A fitted model's guesses (not calculations).

According to ML-r2SCAN+rVV10 with HSE06 band edges, a Sb-on-Se substitution in ordered Na0.25Li0.75Lu2CuSe4 [R3m, #160] (at the chemical potential limit most favorable to the defect) (remark: further charges may be stable) has an E_form (EF at midgap) of 1.73 eV.
At the ML-r2SCAN+rVV10 with HSE06 band edges level, a vacancy on the Te sublattice in Br2Mg3O6Te2 [C2/m, #12] (at the chemical potential limit most favorable to the defect) (remark: further charges may be stable) shows an E_form (EF at midgap) of 4.66 eV.